Neural-network predictions (not calculations)

RbNa2GdI6 (No. 36) by ML-r2SCAN+rVV10 => heat of formation -1.6 eV per atom